The following values are all machine-learning estimates of the named functional's results, rather than calculations or measurements. Some random noise has been added.

Next is W(110) on rock salt-type HfC(001) with 1.4e15 oxygen atoms per square centimetre between them (remark: this method has passed no lab check, and failed one on pairs that react), where ML-predicted r²SCAN+rVV10 puts the relaxed interfacial work of separation at 0.65 J/m2.
With exchange and correlation described by ML-predicted HSE06, the binding energy E_b (isolated defects minus complex) for neutral defects for the complex formed by a Ca dopant on a Mg site and a Ti interstitial defect in B1 magnesium oxide is 0.9 eV.
This section concerns Co(0001) on molybdenum disilicide-type WSi2(001) with 8.1 atoms of fluorine per square nanometre trapped beneath the film (remark: this method has passed no lab check, and failed one on pairs that react), whose film-substrate work of separation (including relaxation, with the impurity remaining on the surface where it is more stable) in ML-predicted r²SCAN+rVV10 is about 1.6 J/m2.
We consider the Cu(111)/Sr-ended cubic perovskite-type SrMoO3(001) interface after the addition of carbon at 12.7 atoms per nm² (remark: this method has passed no lab check, and failed one on pairs that react), for which the ML-predicted r²SCAN+rVV10 relaxed work of adhesion is about 1.69 J/m2.
Evaluating the binding energy of the complex for neutral defects (positive if bound) for P on As's site next to Te on As's site in cubic BAs (F-43m) with ML-predicted HSE06 gives 1.1 eV.
Checked the ML-predicted r2SCAN work of separation for the Pd(001)/rutile-type RuO2(101) interface with 2.1 atoms of carbon per square nanometre (remark: not checked against measurements) and got about 1.4 J/m2.
The work of separation obtained with ML-predicted r²SCAN+rVV10 for Fe(110)/fluorite-type SrF2(111) with an amount of boron equivalent to 0.40 ML between film and substrate (remark: this method failed a lab check: a work of adhesion's change between two substrates) is about 0.6 J/m2.
For a complex of a vacancy on the silicon sublattice and a cobalt-for-silicon substitution in 3C-carborundum (F-43m), ML-predicted HSE06 gives the binding energy (positive if they attract) (between neutral defects) as 1.46 eV.
As for vanadium at an interstitial site placed at the Bi (arsenic type)-on-Si(111) interface (remark: an idealized interface), the bulk-to-interface transfer energy (dopant energy at the best interface site minus that in the semiconductor) with ML-predicted r2SCAN comes out at -0.96 eV.
ML-predicted r2SCAN relaxed adhesion energy (work per area to split the interface, minimized over which surface keeps the impurity) for In(101) on fluorite-type CeO2(111) with aluminum at a dose of 1.1e15 cm^-2 where the two meet (remark: not checked against measurements): 1.22 J/m2.
Checked the ML-predicted HSE06 pairing energy for neutral defects (positive = bound) for the complex formed by titanium in an interstitial position and an oxygen vacancy in magnesium monoxide and got 2.97 eV.
